formula & symmetry & theory & reflectance at the dip [%] \\
\hline
IrPtCuGe & F$\bar{4}$3m & ML-r2SCAN meta-GGA & 44.8 \\
Ba$_2$ZnCu & P6$_3$/mmc & ML-r2SCAN+rVV10 & 40.7 \\